Values estimated by a neural network for materials that may not exist.

SrAlBO₃Cl₂ (#190), neutral oxygen monovacancy (VO), O-rich / ML-r2SCAN / E_f 6.36 eV
NiRuTm (#62), neutral thulium monovacancy (VTm), Tm-rich / ML-r2SCAN / E_f 3.87 eV
Sn₂CrS₄ (#12), neutral sulfur monovacancy (VS), S-rich / ML-r2SCAN / E_f 1.74 eV
thorium diphosphate (#2), neutral phosphorus monovacancy (VP), P-rich / ML-r2SCAN / E_f 12.18 eV
ordered Cd₀.₂₅Mg₀.₇₅Te (#215), neutral cadmium monovacancy (VCd), Cd-rich / ML-r2SCAN+rVV10 / E_f 3.49 eV
PbGe₂Te₄ (#166), neutral germanium monovacancy (VGe), Ge-rich / ML-r2SCAN / E_f 0.86 eV
NaLi4Cu3F12 (Im-3), neutral F vacancy, F-rich / ML-r2SCAN / E_f 2.34 eV
Mg₃Zr (#225), neutral zirconium monovacancy (VZr), Zr-rich / ML-r2SCAN / E_f 1.29 eV
PdNi₇Si₈ (#2), neutral palladium monovacancy (VPd), Pd-rich / ML-r2SCAN / E_f 2.11 eV
yttrium monocarbide (#55), neutral yttrium monovacancy (VY), Y-rich / ML-r2SCAN / E_f 3.81 eV
Mg₂CaSb₂ (#164), neutral antimony monovacancy (VSb), Sb-rich / ML-r2SCAN / E_f 3.89 eV
In₂YSi₂ (#139), neutral indium monovacancy (VIn), In-rich / ML-r2SCAN / E_f -0.41 eV
ScGe₃N₅ (#176), neutral nitrogen monovacancy (VN), N-rich / ML-r2SCAN / E_f 2.00 eV
GaFe (#63), neutral iron monovacancy (VFe), Fe-rich / ML-r2SCAN / E_f 0.56 eV
MnSc₃N₂ (#65), neutral nitrogen monovacancy (VN), N-rich / ML-r2SCAN / E_f 4.08 eV
Ca₃SbN (#194), neutral antimony monovacancy (VSb), Sb-rich / ML-r2SCAN+rVV10 / E_f 4.33 eV
RhSnNbO6 (P1), neutral O vacancy, O-rich / ML-r2SCAN+U / E_f 3.63 eV
Cu₂Sr₄O₇ (#14), neutral oxygen monovacancy (VO), O-rich / ML-r2SCAN / E_f 1.49 eV
C₁₈H₁₈O₄ (#2), neutral oxygen monovacancy (VO), O-rich / ML-r2SCAN / E_f 2.83 eV
Re₂Mo₄SrSe₈ (#2), neutral selenium monovacancy (VSe), Se-rich / ML-r2SCAN / E_f 3.05 eV
C8H20ClLiO8 (C2/c), neutral Cl vacancy, Cl-rich / ML-r2SCAN / E_f 3.65 eV
WSr₃N₄ (#31), neutral nitrogen monovacancy (VN), N-rich / ML-r2SCAN / E_f 3.21 eV
PaTh₄O₁₀ (#87), neutral protactinium monovacancy (VPa), Pa-rich / ML-r2SCAN / E_f 4.63 eV
Hf₂Y₃Ge₃ (#193), neutral germanium monovacancy (VGe), Ge-rich / ML-r2SCAN / E_f 3.83 eV
TiEu₂Ge₃ (#71), neutral germanium monovacancy (VGe), Ge-rich / ML-r2SCAN / E_f 1.62 eV
Zn₂CuCa₂N₃ (#194), neutral calcium monovacancy (VCa), Ca-rich / ML-r2SCAN / E_f 4.30 eV
Sc₂Mg₂La₂Si₅O₁₆ (#2), neutral oxygen monovacancy (VO), O-rich / ML-r2SCAN+U / E_f 5.87 eV
La₆Ge₄Mo₂N₁₃ (#160), neutral nitrogen monovacancy (VN), N-rich / ML-r2SCAN / E_f 0.81 eV
Hf₃ZrMnC₅ (#8), neutral manganese monovacancy (VMn), Mn-rich / ML-r2SCAN / E_f 3.01 eV
Ta₂Ra₂O₇ (#63), neutral radium monovacancy (VRa), Ra-rich / ML-r2SCAN / E_f 9.37 eV
SnLa (#63), neutral lanthanum monovacancy (VLa), La-rich / ML-r2SCAN / E_f 2.89 eV
YbNaS₂ (#166), neutral sulfur monovacancy (VS), S-rich / ML-r2SCAN+rVV10 / E_f 2.67 eV